Formula & Space group & Case & Method & Surface energy [J/m²] \\
\hline
Ca3CrO6 & P21/c, monoclinic & (11-1) facet & ML-DFT-r2SCAN & 0.82 \\
HgZnSi2N4 & I-4 & (100) surface & ML-DFT-r2SCAN & 1.98 \\